Surrogate-model predictions

According to ML-predicted r2SCAN+rVV10, the P2<sub>1</sub>/c MoO<sub>2</sub> (010)/Pm-3m Pd<sub>3</sub>Sn (111) interface has a work of separation of 1.12 J m-2. According to ML-predicted r2SCAN+rVV10, the Pmc2<sub>1</sub> ScAlN<sub>2</sub> (010) [wurtzite (10-10)]/Immm LiC (101) interface has a work of separation of 1.67 J m-2. According to ML-predicted r2SCAN+rVV10, I4/mcm Zr2Ni(101) on P63/mmc Re(10-11) has a work of separation of 5 J m-2. According to ML-predicted r2SCAN+rVV10, P-3m1 Ti2O(10-10) on Cmc21 Ge2ON2(110) (remark: this method failed a lab check: work of separation) has a work of separation of 4.39 J m-2. According to ML-predicted r2SCAN+rVV10, Pnma GeSe(100) on R-3m NaYS2(0001) has a work of separation of 0.36 J m-2. At the ML-predicted r2SCAN+rVV10 level, the P6<sub>3</sub>/mmc Os (10-11)/F-43m CuCl (110) interface (remark: this method failed a lab check: work of separation) shows a work of separation of 2.18 J m-2. According to ML-predicted r2SCAN+rVV10, Cmcm ZrTe5(010) on Fm-3m Na2Se(111) (remark: this method failed a lab check: work of separation) has a work of separation of 0.23 J m-2. According to ML-predicted r2SCAN+rVV10, the P4/mmm K<sub>2</sub>PdCl<sub>4</sub> (001)/Fm-3m LiCl (100) interface has a work of separation of 0.19 J m-2. According to ML-predicted r2SCAN+rVV10, Pnma PdSi(111) on Fm-3m Fe3Si(111) has a work of separation of 4.03 J m-2. According to ML-predicted r2SCAN+rVV10, the Fm-3m ThP (100)/Pm-3m ScPt<sub>3</sub> (111) interface has a work of separation of 2.79 J m-2. According to ML-predicted r2SCAN+rVV10, the P2<sub>1</sub>3 RhSi (100)/P4/mcc NbTe<sub>4</sub> (100) interface has a work of separation of 0.99 J m-2. At the ML-predicted r2SCAN+rVV10 level, P42/nmc ZrO2(100) on Fd-3m Lu2Sn2O7(110) shows a work of separation of 1.99 J m-2. At the ML-predicted r2SCAN+rVV10 level, the Pnnm Pd<sub>2</sub>B (101)/P-43m Cu<sub>3</sub>NbS<sub>4</sub> (110) interface (remark: this method failed a lab check: work of separation) shows a work of separation of 1.23 J m-2. According to ML-predicted r2SCAN+rVV10, I4/mmm NbGa3(112) on Im-3m Li(110) has a work of separation of 1.92 J m-2. At the ML-predicted r2SCAN+rVV10 level, P42/mnm RuIn3(101) on Pm-3m SrZrO3(110) shows a work of separation of 0.98 J m-2. According to ML-predicted r2SCAN+rVV10, the P6/mmm YGa<sub>2</sub> (11-20)/P6<sub>3</sub>/mmc Pm (0001) interface has a work of separation of 2.36 J m-2. According to ML-predicted r2SCAN+rVV10, the P4/mmm FePd (101)/Pm-3n Nb<sub>3</sub>Pt (111) interface has a work of separation of 3.7 J m-2. According to ML-predicted r2SCAN+rVV10, the P-3m1 Nd<sub>2</sub>O<sub>2</sub>Se (0001)/Fm-3m CaO (100) interface has a work of separation of 0.82 J m-2. According to ML-predicted r2SCAN+rVV10, the Fm-3m LiF (100)/Fm-3m SrSe (100) interface has a work of separation of 0.33 J m-2. According to ML-predicted r2SCAN+rVV10, P63/mmc Os(0001) on R-3m AgScO2(01-12) (remark: this method failed a lab check: work of separation) has a work of separation of 1.65 J m-2. According to ML-predicted r2SCAN+rVV10, the Fm-3m ErSb (100)/Fd-3m ZrW<sub>2</sub> (100) interface has a work of separation of 2.57 J m-2. According to ML-predicted r2SCAN+rVV10, Pm-3m CoAl(110) on Im-3m Mo(111) has a work of separation of 4.19 J m-2. At the ML-predicted r2SCAN+rVV10 level, the I4/mmm RbAgO (101)/C2/c SnNb<sub>2</sub>O<sub>6</sub> (100) interface shows a work of separation of 0.8 J m-2. At the ML-predicted r2SCAN+rVV10 level, the P2<sub>1</sub>/m TaS<sub>3</sub> (10-1)/R-3m YOF (01-12) interface (remark: this method failed a lab check: work of separation) shows a work of separation of 0.32 J m-2.